Machine-learned estimates follow: all values approximate what the named method would give, and none is a calculation or measurement. Some random noise has been added.

For a complex of the Pt-on-Ge substitution and Se at a site normally held by Si at nearest-neighbour separation in SiGe, the surrogate HSE06 binding energy (cost of moving the two defects far apart, all species neutral) is about 1.8 eV.
With exchange and correlation described by surrogate HSE06, the binding energy (separated minus paired, all defects neutral) for Fe on a host lattice site and H at a site normally held by Si on neighbouring sites in Si is about 1.66 eV.
This section concerns interstitial Cu added to a vacancy with one S on neighbouring lattice sites in silicon, whose incremental binding energy (separate cluster and interstitial minus the combined complex, all neutral) in surrogate HSE06 is about 3.59 eV.
The surrogate HSE06 data give the pair binding energy (energy of the isolated neutral defects minus that of the neutral pair) for the Y_Si substitutional defect adjacent to an interstitial Fe atom in SiGe as 1.91 eV.
Applied to Zn at an interstitial site added to the S3V cluster in germanium, surrogate HSE06 gives the interstitial binding energy (relative to the existing neutral cluster and a distant neutral interstitial, positive if bound) as about 2.74 eV.
The association energy (energy released on pairing, with all species neutral) that surrogate HSE06 assigns to Ge (Fd-3m) containing substitutional B on the Ge site and Co on a host lattice site as nearest neighbours is 0.3 eV.
Modelling a defect pair in SiGe, ordered as zinc blende (the real alloy is random) with an extra Fe atom between lattice sites next to F occupying one Si site (remark: all defects neutral) with surrogate HSE06, one finds that the binding energy is 1.9 eV.
For the nearest-neighbour pair of Sr occupying one Ge site and one Nb atom in an interstitial position in SiGe, ordered as zinc blende (the real alloy is random), surrogate HSE06 gives the binding energy (separated minus paired, all defects neutral) as 2.4 eV.
